These calculated values have been blurred a little, so none is exact

{"formula": "monoclinic hafnia", "case": "C substitutional on O complexed with a La substitutional on Hf", "xc": "approximate HSE06 hybrid DFT", "transition level above valence band (-2/-3) [eV]": 3.47}